# Surrogate-model predictions

[ML-r2SCAN+rVV10 with HSE06 band edges] P-3m1 HfSe2(0001) on P-4m2 CdZnTe2(001) [zincblende (100)]: valence-band offset (HfSe2 minus CdZnTe2) = -0.83 eV
[ML-r2SCAN+rVV10 with HSE06 band edges] Cs2SrThSe4 in #10, Th_i (remark: further charges may be stable): (1+/0) level relative to the valence band maximum = 2.55 eV
[ML-PBEsol+U] Zn7CuO8 in #123: ε(0) = 18.0
[ML-r2SCAN meta-GGA] La8NiGa2 in #12: estimated band gap = 0.00 eV
[ML-r2SCAN meta-GGA] Nd2Ti2N3 in #12, neutral V_N, N-rich: formation enthalpy = 4.21 eV
[ML-r2SCAN+rVV10] SrCa2Tl2BiI6 in #164, temperature: 300: r2SCAN-BTE orientationally averaged lattice thermal conductivity at 300 K in the isotopically pure limit = 0.65 W m-1 K-1
[ML-r2SCAN meta-GGA] Ag4AuIn in #191: formation energy from the elements = -0.04 eV atom⁻¹
[ML-r2SCAN meta-GGA] SrGe on AlGaN2(0001): interfacial energy = 1.27 J/m^2
[ML-HSE06 hybrid DFT] (101)-oriented Sr2MnO4 surface in #139, from the bulk band edges: valence band maximum below the vacuum level = 5.10 eV
[ML-r2SCAN meta-GGA] Fe4In3 in #139: estimated band gap = 0.00 eV
[ML-r2SCAN+rVV10] monolayer PtTe2 on Mg(0001): ideal work of separation (unrelaxed) = 0.70 J/m^2
[ML-r2SCAN+rVV10] melt-quenched amorphous Ta2O5-Nb2O5-La2O3 (molar ratio 48:42:10) (remark: a learned potential made the glass): density = 6.01 g/cm3
[ML-r2SCAN meta-GGA] ZrHf7O16 in #2, at 300 K: isotopically pure κph = 9.7 W m-1 K-1
[ML-r2SCAN meta-GGA] LiSmGeO4 in #60: formation energy from the elements = -2.70 eV atom⁻¹
[ML-r2SCAN meta-GGA] La3Rh8Bi in #160: incompressibility = 148 GPa
[ML-r2SCAN meta-GGA] Al dissolved in Pd at 550 K: ΔG_seg at grain boundaries = -0.17 eV